Machine-learning estimates, not calculations

[estimated r²SCAN+rVV10] P63/mmc Sr(10-11) on I-42d CdSiAs2(110) (remark: this method failed a lab check: work of separation): work of separation (WoS) = 1.58 J m-2
[estimated r²SCAN+rVV10] P6/mmm AlB2(0001) on P63/mmc LiO(11-20) (remark: this method failed a lab check: work of separation): work of separation (WoS) = 5.29 J m-2
[estimated r²SCAN+rVV10] trigonal TiTe2(0001)/cubic AlP(111)B junction (remark: this method failed a lab check: work of separation): work of separation (WoS) = 0.24 J m-2
[estimated r²SCAN+rVV10] hexagonal Hf(10-11)/hexagonal Sr(10-10) junction: work of separation (WoS) = 1.71 J m-2
[estimated r²SCAN+rVV10] orthorhombic CaSnO3(100)/rhombohedral RbIO3(11-20) junction: work of separation (WoS) = 0.93 J m-2
[estimated r²SCAN+rVV10] cubic CoSi2(110)/tetragonal NiF2(110) junction (remark: this method failed a lab check: work of separation): work of separation (WoS) = 1.07 J m-2
[estimated r²SCAN+rVV10] cubic Yb(111)/cubic NaF(100) junction (remark: this method failed a lab check: work of separation): work of separation (WoS) = 0.4 J m-2
[estimated r²SCAN+rVV10] bcc Cr(100)/cubic LaCd(111) junction: work of separation (WoS) = 1.96 J m-2
[estimated r²SCAN+rVV10] orthorhombic HfSi(001)/PuBr3-type DyCl3(021) junction (remark: this method failed a lab check: work of separation): work of separation (WoS) = 0.74 J m-2
[estimated r²SCAN+rVV10] hexagonal MgB2(10-10)/cubic BeS(111)B junction (remark: this method failed a lab check: work of separation): work of separation (WoS) = 2.39 J m-2
[estimated r²SCAN+rVV10] P6/mmm TaB2(0001) on Pm-3m HoTl(111): work of separation (WoS) = 3.55 J m-2
[estimated r²SCAN+rVV10] tetragonal Zr2Ni(101)/trigonal NiTe2(0001) junction: work of separation (WoS) = 2.68 J m-2